ML estimates for known or invented materials (not first-principles results).

We ran ML-r²SCAN+rVV10 on the body-centered cubic W (100)/rhombohedral Ti8C5 (01-15) interface (remark: this method failed a lab check) and found that its work of separation is 5.82 J/m².
When the rhombohedral Ti5Al2C3 (0001)/orthorhombic SrCaGe (101) interface, coincidence cell 3 is calculated with ML-r²SCAN+rVV10 (remark: this method failed a lab check), the work of separation is 1.99 J/m².
We ran ML-r²SCAN+rVV10 on the γ-Li3PO4 (100)/α-CaF2 (111) interface, coincidence cell 2 (remark: this method failed a lab check) and found that its work of separation is 0.56 J/m².
We ran ML-r²SCAN+rVV10 on P42/mnm MnF2(100) on Pnma ZrPtGe(101) (remark: this method failed a lab check) and found that its work of separation is 1.56 J/m².
We ran ML-r²SCAN+rVV10 on the monoclinic Ir4Si5 (001)/tetragonal CuInSe2 (101) interface (remark: this method failed a lab check) and found that its work of separation is 1.52 J/m².
We ran ML-r²SCAN+rVV10 on the cubic GaP (111)B/monoclinic ScTaO4 (010) interface (remark: this method failed a lab check) and found that its work of separation is 0.88 J/m².
We ran ML-r²SCAN+rVV10 on the face-centered cubic Au (111)/orthorhombic PtSi (100) interface (remark: this method failed a lab check) and found that its work of separation is 2.50 J/m².
We ran ML-r²SCAN+rVV10 on the cubic ThN (100)/tetragonal Nb4O5 (100) interface, coincidence cell 2 (remark: this method failed a lab check) and found that its work of separation is 2.99 J/m².
When the orthorhombic SrBi2Ta2O9 (110)/rhombohedral SrCN2 (01-12) interface, coincidence cell 3 is calculated with ML-r²SCAN+rVV10 (remark: this method failed a lab check), the work of separation is 1.00 J/m².
When the monoclinic XeF4 (10-2)/cubic HfO2 (111) interface is calculated with ML-r²SCAN+rVV10 (remark: this method failed a lab check), the work of separation is 0.87 J/m².
We ran ML-r²SCAN+rVV10 on the cubic SrS (100)/orthorhombic InSbS3 (001) interface (remark: this method failed a lab check) and found that its work of separation is 0.31 J/m².
When the D019 Ti3Al (10-10)/rhombohedral perovskite CsGeI3 (11-20) interface is calculated with ML-r²SCAN+rVV10 (remark: this method failed a lab check), the work of separation is 1.65 J/m².
We ran ML-r²SCAN+rVV10 on the tetragonal NbAs (001)/tetragonal YSi2 (103) interface (remark: this method failed a lab check) and found that its work of separation is 3.40 J/m².
When the tetragonal Mo2N (101)/cubic SrSe (100) interface is calculated with ML-r²SCAN+rVV10 (remark: this method failed a lab check), the work of separation is 1.48 J/m².
We ran ML-r²SCAN+rVV10 on P6/mmm YSi2(10-10) on P-6m2 HfSb(10-10) (remark: this method failed a lab check) and found that its work of separation is 1.25 J/m².
We ran ML-r²SCAN+rVV10 on the tetragonal TiH2 (112)/orthorhombic Ru2Si (100) interface (remark: this method failed a lab check) and found that its work of separation is 4.12 J/m².
We ran ML-r²SCAN+rVV10 on the pyrite-type PdAs2 (100)/tetragonal Sr2Nb5O9 (001) interface (remark: this method failed a lab check) and found that its work of separation is 1.29 J/m².
We ran ML-r²SCAN+rVV10 on the Cu3Au-type NbIr3 (111)/hexagonal MoC (11-20) interface, coincidence cell 3 (remark: this method failed a lab check) and found that its work of separation is 5.27 J/m².
We ran ML-r²SCAN+rVV10 on the tetragonal Ta2Ni (110)/cubic LaTe (100) interface, coincidence cell 2 (remark: this method failed a lab check) and found that its work of separation is 2.29 J/m².
When the rhombohedral GeTe (11-20)/orthorhombic La3TaO7 (001) interface is calculated with ML-r²SCAN+rVV10 (remark: this method failed a lab check), the work of separation is 0.83 J/m².
When the rhombohedral RbLaO2 (10-14)/tetragonal Tb2O2Te (103) interface is calculated with ML-r²SCAN+rVV10 (remark: this method failed a lab check), the work of separation is 0.96 J/m².
When the cubic RbH (100)/tetragonal MgF2 (100) interface is calculated with ML-r²SCAN+rVV10 (remark: this method failed a lab check), the work of separation is 0.27 J/m².
We ran ML-r²SCAN+rVV10 on the trigonal Ta2C (10-10)/orthorhombic Cd2GeAs4 (001) interface (remark: this method failed a lab check) and found that its work of separation is 3.09 J/m².
We ran ML-r²SCAN+rVV10 on the trigonal SiO2 (01-11)/cubic BaS (100) interface (remark: this method failed a lab check) and found that its work of separation is 1.29 J/m².
We ran ML-r²SCAN+rVV10 on the hexagonal Tc (0001)/rhombohedral RbTmS2 (0001) interface, coincidence cell 3 (remark: this method failed a lab check) and found that its work of separation is 0.36 J/m².
When the cubic VH2 (111)/fcc Cu (100) interface, coincidence cell 3 is calculated with ML-r²SCAN+rVV10 (remark: this method failed a lab check), the work of separation is 2.48 J/m².
When Pmmn Cu3Sn(001) on P63/m Si3N4(10-10) is calculated with ML-r²SCAN+rVV10 (remark: this method failed a lab check), the work of separation is 1.80 J/m².
We ran ML-r²SCAN+rVV10 on the cubic TiRu (110)/cubic GeTe (111) interface (remark: this method failed a lab check) and found that its work of separation is 2.41 J/m².
When the orthorhombic Ir3Si4 (100)/hexagonal MoS2 (0001) interface is calculated with ML-r²SCAN+rVV10 (remark: this method failed a lab check), the work of separation is 0.84 J/m².
When the tetragonal Cs2HgO2 (001)/hexagonal perovskite Ba5Ta4O15 (0001) interface is calculated with ML-r²SCAN+rVV10 (remark: this method failed a lab check), the work of separation is 0.63 J/m².
When the body-centered cubic Na (110)/TiO2 (100) [P42/mnm] interface is calculated with ML-r²SCAN+rVV10 (remark: this method failed a lab check), the work of separation is 1.12 J/m².
When the cubic YPt3 (100)/monoclinic Y2SiO5 (10-1) interface is calculated with ML-r²SCAN+rVV10 (remark: this method failed a lab check), the work of separation is 1.48 J/m².